Surrogate-model predictions

At the ML-r2SCAN+rVV10 level, a film of α-Al(100) on cubic ThN(100) shows a work of separation of 1.82 J/m².

At the ML-r2SCAN+rVV10 level, P-3m1 PtSe2(0001) on P4/mbm Ta3B2(110) shows a work of separation of 2.3 J/m².

According to ML-r2SCAN+rVV10, a film of monoclinic ZnSiO3(100) on orthorhombic Sr2Si(100) has a work of separation of 2.47 J/m².

According to ML-r2SCAN+rVV10, Fm-3m LaH2(111) on Pnnm NiSb2(010) has a work of separation of 1.52 J/m².

At the ML-r2SCAN+rVV10 level, P63/mcm Ti5Si3(10-10) on Fdd2 Ag2O3(010) (remark: this method failed a lab check: work of separation) shows a work of separation of 10.48 J/m².

At the ML-r2SCAN+rVV10 level, a film of WC-type MoP(10-10) on bcc Mo(110) shows a work of separation of 4.58 J/m².

At the ML-r2SCAN+rVV10 level, Al(111) on In2O3(0001) (corundum structure) (remark: this method failed a lab check: a work of adhesion's change between two substrates) shows a work of separation of 2.53 J/m².

At the ML-r2SCAN+rVV10 level, a film of β-Mn-type Mo3Al2C(110) on bcc Li(110) shows a work of separation of 2.44 J/m².

According to ML-r2SCAN+rVV10, a film of hexagonal Zr(10-10) on CsCl-type HoHg(100) has a work of separation of 2.84 J/m².

According to ML-r2SCAN+rVV10, a film of α-Ta(110) on B1 KI(100) (remark: this method failed a lab check: work of separation) has a work of separation of 0.42 J/m².

At the ML-r2SCAN+rVV10 level, a film of TiSi2(010) [Cmcm] on C15 LuIr2(110) shows a work of separation of 4.87 J/m².

At the ML-r2SCAN+rVV10 level, a film of tetragonal VNi3(101) on cubic GaP(110) (remark: this method failed a lab check: work of separation) shows a work of separation of 3.38 J/m².

According to ML-r2SCAN+rVV10, a film of tetragonal AgInSe2(110) on cubic InAs(110) has a work of separation of 1.08 J/m².

According to ML-r2SCAN+rVV10, a film of tetragonal CoPt(001) on tetragonal Ta2Ni(110) has a work of separation of 5.43 J/m².

According to ML-r2SCAN+rVV10, P63/mmc Zr3Al3C5(0001) on I41/amd BaCu2O2(100) (remark: this method failed a lab check: work of separation) has a work of separation of 2.41 J/m².

According to ML-r2SCAN+rVV10, a film of cubic SrSe(100) on cubic CdSe(110) has a work of separation of 0.36 J/m².

At the ML-r2SCAN+rVV10 level, Cmc21 WP2(010) on P4/mmm TiAl(101) shows a work of separation of 2.91 J/m².

At the ML-r2SCAN+rVV10 level, Fd-3m LiZn(111) on Pbca HfO2(010) (remark: this method failed a lab check: work of separation) shows a work of separation of 1.31 J/m².

According to ML-r2SCAN+rVV10, a film of cubic VN(100) on trigonal MgBe2N2(10-11) (remark: this method failed a lab check: work of separation) has a work of separation of 1.63 J/m².

At the ML-r2SCAN+rVV10 level, a film of cubic NiMnSb(111) on CsCl-type YbIn(111) shows a work of separation of 2.41 J/m².

According to ML-r2SCAN+rVV10, Fm-3m Ni(100) on Pmn21 AgCd2GaS4(100) (remark: this method failed a lab check: work of separation) has a work of separation of 2.7 J/m².

According to ML-r2SCAN+rVV10, Fm-3m BaF2(111) on Cmcm Ta3N5(001) has a work of separation of 1.15 J/m².

According to ML-r2SCAN+rVV10, a film of fluorite-type PtIn2(111) on orthorhombic SrSn(111) has a work of separation of 1.38 J/m².

At the ML-r2SCAN+rVV10 level, a film of rhombohedral KYS2(10-14) on cubic NaBr(100) shows a work of separation of 0.63 J/m².

At the ML-r2SCAN+rVV10 level, a film of orthorhombic LaYO3(110) on 4H SiC(0001)A shows a work of separation of 2.92 J/m².

At the ML-r2SCAN+rVV10 level, Fm-3m AcH2(111) on Pm-3n V3Si(111) shows a work of separation of 1.95 J/m².

According to ML-r2SCAN+rVV10, Pnma PdGe(111) on Pm-3m MgAg(100) has a work of separation of 2.28 J/m².

According to ML-r2SCAN+rVV10, a film of orthorhombic Nb5B6(010) on tetragonal Fe2B(001) has a work of separation of 4.58 J/m².

At the ML-r2SCAN+rVV10 level, a film of cubic Rb2TeCl6(100) on orthorhombic Si2N2O(110) shows a work of separation of 0.65 J/m².

At the ML-r2SCAN+rVV10 level, a film of hexagonal Ti3Se4(10-10) on monoclinic HgCdO2(11-1) (remark: this method failed a lab check: work of separation) shows a work of separation of 1.62 J/m².

According to ML-r2SCAN+rVV10, Ru(0001) deposited on cubic perovskite-structured KTaO3(110) (remark: this method failed a lab check: a work of adhesion's change between two substrates) has a work of separation of 1.12 J/m².

At the ML-r2SCAN+rVV10 level, a film of orthorhombic IrGe(001) on A15 Nb3Au(100) shows a work of separation of 3.96 J/m².